Neural-network predictions for possibly hypothetical materials (not calculations)

| Formula | Space group | Functional | Electron effective mass m* [m_0] |
|---|---|---|---|
| La2O2(TiO3) | Cmcm | ML-DFT (r2SCAN) | 3.1 |